Approximate values from a learned model for possibly hypothetical materials:

Within ML-r2SCAN, CuCr2CoTe6(11-20) surface (P-31c) is found to have a surface energy of 0.51 J/m².
Within ML-r2SCAN+rVV10, amorphous silicon aluminum boron oxynitride (Si0.47Al0.42B0.11O1.305N0.287) (remark: a learned potential made the glass) is found to have a Young's modulus of 114 GPa.
Within ML-r2SCAN+rVV10, a Rh(100) contact to PtS2 monolayer is found to have a unrelaxed work of separation of 2.17 J/m².
Within ML-HSE06, Ba2Ac2O5 (P21/c) is found to have a predicted band gap of 4.21 eV.
Within ML-r2SCAN+rVV10, a single Ag ↔ In site swap in Ba4AgInSe6 (P21/c) (charge: 0) is found to have an energy to exchange two nearby atoms of 1.01 eV.
Within ML-r2SCAN+rVV10 with HSE06 band edges, a cubic Cu(111)/cubic Bi12GeO20(100) stack (remark: this method failed a lab check) is found to have an electron barrier of 0.89 eV.
Within ML-r2SCAN+rVV10, a Ru(0001) coating on PdCoO2(01−12) (delafossite type) (remark: this method failed a lab check) is found to have a work of separation of 2.74 J/m².
Within ML-r2SCAN with hybrid band edges, a-Sc0.8Hf0.2O1.37N0.15 in contact with GaN (remark: a learned potential made the glass; this method failed a lab check) is found to have an electron barrier of 1.52 eV.
Within ML-r2SCAN, LaPt5Ga2(1 2 1) surface (Immm) is found to have a work function of 4.39 eV.
Within ML-r2SCAN with HSE06 band edges, a HfPt3/ZnTe(001) stack (remark: this method failed a lab check) is found to have an electron barrier of 1.32 eV.
Zn4GeSb4 (P-43m) was studied in ML-r2SCAN, where its bulk modulus equals 52 GPa.
ZrMnC2 (P4/nmm) was studied in ML-r2SCAN, quasi-harmonic to first order, where its mean linear thermal expansion at 300 K by r2SCAN equals 6.7 10⁻⁶/K.
Be8CuGa7As4P12 (P1) was studied in ML-r2SCANh, where its predicted band gap equals 1.35 eV.
Within ML-r2SCAN, niobium in aluminum at 650 K is found to have a free energy of segregation to grain boundaries of -0.37 eV.
Ba5Pd4As4Br2Cl4(0001) surface (R3m) was studied in ML-r2SCAN+rVV10, where its work function equals 4.79 eV.
LuV6H38C24NO6 (P21) was studied in ML-r2SCAN and r2SCAN+rVV10, where its electronic permittivity equals 3.18.
Within ML-r2SCAN, Ca2Hf3Si3(10-11) surface (P63/mcm) is found to have a surface energy of 1.38 J/m².
Within an ML model of a dielectric-dependent hybrid + spin-orbit coupling, the β-In0.25Al0.75GaO3/β-Ga0.75Al1.25O3 interface (substrate: β-Al0.5Ga1.5O3(001)) (remark: this method failed a lab check) is found to have an electron barrier from the first layer into the second of 0.71 eV.
HfAl3Si (Immm) was studied in ML-r2SCAN, where its formation energy equals -0.27 eV per atom.
Within ML-r2SCAN, a-Si–N–F (52 at.% Si, 23 at.% N and 25 at.% F, density 1.986 g/cm³) (remark: a learned potential made the glass) is found to have a static dielectric constant of 8.3.
Within ML-r2SCAN+rVV10, Cu2HgSnSe2S2 (Fmm2) (remark: without LO-TO splitting) is found to have a highest zone-center phonon of 312 cm⁻¹.
NpO3 (R-3c) was studied in ML-r2SCAN, where its mean linear thermal expansion at 300 K equals 6.1 ppm/K.
ScHf3Ti2(21-30) surface (P-62m) was studied in ML-r2SCAN, where its surface energy equals 1.92 J/m².
Li on Ca's site in Ca2In2O5 (Ima2) was studied in ML-DD-RSH-CAM (remark: further charges may be stable), where its transition level above valence band (0/-1) equals 1.19 eV.
Within ML-HSE06, Sr2In2Se5 (Pbca) is found to have a predicted band gap of 2.20 eV.
Within ML-DD-r2SCANH with spin-orbit coupling, γ-Ni2SiO4 is found to have a predicted band gap of 5.81 eV.
LuSiAsO6(0 0 1) surface (P4/nmm) (from the bulk band edges) was studied in ML-r2SCAN, where its ionization energy equals 7.12 eV.
Within ML-r2SCAN with HSE06 band edges, a TaB/AlSb(110) stack (remark: this method failed a lab check) is found to have an electron barrier of 0.83 eV.
a-BaBOx (Ba:B = 90:10) was studied in ML-r2SCAN with HSE06's shift (remark: a learned potential made the glass; this method failed a lab check), where its predicted Tauc gap equals 3.57 eV.
Within ML-r2SCAN+rVV10, Ca2TbTlSb8Te18 (P1) is found to have a shear modulus of 14.5 GPa.
Within ML-r2SCAN+U+rVV10, a (10-11)-oriented surface of TlFe2ZrO3(AsO4) (P-3) is found to have an ionization energy of 5.42 eV.
Within ML-r2SCAN+rVV10 with HSE06 band edges, a Nb(110) coating on ZnTiO3(10−14) (ilmenite type) is found to have an electron barrier of 0.99 eV.